Surrogate-model predictions

{"compound": "Pmmn Cu3Sn(100) on C2/m Ca3V2O8(100)", "method": "ML-r2SCAN+rVV10", "remark": "this method failed a lab check: work of separation", "work of separation [J/m²]": 0.62}
{"compound": "film of PrN (100) on ZnSnAs2 (100)", "method": "ML-r2SCAN+rVV10", "work of separation [J/m²]": 0.95}
{"compound": "film of PtSi (101) on TaGe2 (10-11)", "method": "ML-r2SCAN+rVV10", "work of separation [J/m²]": 2.54}
{"compound": "film of FeNi3 (111) on Ta2Si (112)", "method": "ML-r2SCAN+rVV10", "work of separation [J/m²]": 4.63}